Machine-learning estimates for possibly hypothetical materials.

Calculations on Ni2CuAuZn4 (R-3m) with ML-r2SCAN meta-GGA yield an intensity reflection coefficient at 633 nm of 56.4 %.
With ML-r2SCAN meta-GGA, we obtain for Ba$_{2}$Co$_{3}$As$_{4}$ (Fmmm, orthorhombic) an intensity reflection coefficient at 633 nm of 44.2 %.
With ML-r2SCAN meta-GGA, we obtain for Mg$_{3}$Sc$_{8}$Fe$_{4}$Ir$_{9}$ (R-3m, rhombohedral) an intensity reflection coefficient at 633 nm of 56.6 %.
With ML-r2SCAN meta-GGA, we obtain for BaLi$_{8}$Al$_{4}$ (I4/mmm, tetragonal) an intensity reflection coefficient at 633 nm of 60.2 %.
With ML-r2SCAN meta-GGA, we obtain for La$_{5}$Y$_{2}$Sc$_{5}$Fe$_{3}$Rh (P4/mmm, tetragonal) an intensity reflection coefficient at 633 nm of 56.6 %.
With ML-r2SCAN meta-GGA, we obtain for Cr5P4 (I4/m) an intensity reflection coefficient at 633 nm of 46.8 %.
Calculations on Y4InGePt8Rh6 (P-4m2) with ML-r2SCAN meta-GGA yield an intensity reflection coefficient at 633 nm of 59.0 %.
With ML-r2SCAN meta-GGA, we obtain for Sc$_{3}$Ni$_{2}$CoAl$_{3}$ (P-62m, hexagonal) an intensity reflection coefficient at 633 nm of 52.4 %.
With ML-r2SCAN meta-GGA, we obtain for Hf2IrAu (P-6m2) an intensity reflection coefficient at 633 nm of 51.1 %.
With ML-r2SCAN meta-GGA, we obtain for CeAu2Al2 (P4/nmm) an intensity reflection coefficient at 633 nm of 55.6 %.
Calculations on Ca$_{9}$Zn$_{4}$Ge$_{12}$Rh$_{2}$ (C2/m, monoclinic) with ML-r2SCAN meta-GGA yield an intensity reflection coefficient at 633 nm of 47.0 %.
Calculations on Hf$_{12}$Al$_{32}$Ge$_{16}$O$_{9}$ (P-4m2, tetragonal) with ML-r2SCAN meta-GGA yield an intensity reflection coefficient at 633 nm of 53.8 %.